amorphous Si71Hf24Zn5 oxide by ML-r2SCAN+rVV10 (remark: a learned potential made the glass) => elastic modulus (E) 72 GPa
amorphous Sb17As13Se70 by ML-r2SCAN+rVV10 (remark: a learned potential made the glass) => elastic modulus (E) 17 GPa
SiAlCaO$_x$N$_y$ glass (Si:Al:Ca = 67:17:16, O:N = 67:33) by ML-r2SCAN+rVV10 (remark: a learned potential made the glass) => elastic modulus (E) 120 GPa
Hf$_{32}$Si$_{68}$ glass (density 2.215 g/cm³) by ML-r2SCAN+rVV10 (remark: a learned potential made the glass) => elastic modulus (E) 126 GPa
Al$_{0.74}$Zr$_{0.26}$O$_{1.63}$ glass by ML-r2SCAN+rVV10 (remark: a learned potential made the glass) => elastic modulus (E) 151 GPa
amorphous Zr26Ni74 by ML-DFT-r2SCAN (remark: a learned potential made the glass; the modulus is about 15% above a fully relaxed glass's) => elastic modulus (E) 116 GPa
amorphous Fe63B23Co14 by ML-DFT-r2SCAN (remark: a learned potential made the glass; the modulus is about 15% above a fully relaxed glass's) => elastic modulus (E) 185 GPa
AlBO$_x$N$_y$ glass (Al:B = 79:21, O:N = 50:50) by ML-r2SCAN+rVV10 (remark: a learned potential made the glass) => elastic modulus (E) 184 GPa
amorphous Hf86La14 oxynitride with 17% N by ML-r2SCAN+rVV10 (remark: a learned potential made the glass) => elastic modulus (E) 140 GPa
Ge$_8$Sb$_{26}$Se$_{66}$ glass by ML-r2SCAN+rVV10 (remark: a learned potential made the glass) => elastic modulus (E) 18 GPa
amorphous Si65O35 at 1.951 g/cm³ by ML-r2SCAN+rVV10 (remark: a learned potential made the glass) => elastic modulus (E) 73 GPa
Y$_{0.43}$P$_{0.35}$B$_{0.22}$O$_{1.85}$ glass by ML-r2SCAN+rVV10 (remark: a learned potential made the glass) => elastic modulus (E) 76 GPa